Estimated by a model fitted to DFT

Pb (100) [Fm-3m] grown on NbSi2 (10-10) [P6_222]
functional: ML-predicted r²SCAN+rVV10
work of separation per unit area: 1.73 J m⁻²